{"compound": "face-centered cubic Rh", "system": "dilute Pd impurity", "method": "ML-r2SCAN meta-GGA", "heat of solution with respect to the pure elemental solute [eV]": 0.32}
{"compound": "Cu", "space_group": "Im-3m", "system": "dilute Te impurity", "method": "ML-r2SCAN meta-GGA", "heat of solution with respect to the pure elemental solute [eV]": 1.33}